1. LiNaKPS₄ (No. 82), Ca_K defect, defect formation energy minimized over growth conditions: ML-r2SCAN+rVV10 with HSE06 band edges (remark: further charges may be stable) formation energy with Fermi level in mid gap 0.8 eV